formula & symmetry & functional & incompressibility [GPa] \\
\hline
RuCoB2 & Pmma & ML-r2SCAN & 313 \\
B2 Co2 Re1 V1 & Pmn2₁ & ML-r2SCAN & 329 \\